Estimated by a model fitted to DFT

Formula, System, Method, Long-range migration barrier [eV]
HfO2, "+3 state of the interstitial Ni atom, monoclinic", estimated r2SCAN, 3.52